# A fitted model's guesses for possibly hypothetical materials (not calculations)

formula  space group  method  predicted energy band gap [eV]
SbC  Cmcm  ML-r²SCAN+rVV10  0.00
BaPbS2  C2/c  ML-r²SCAN+rVV10  2.00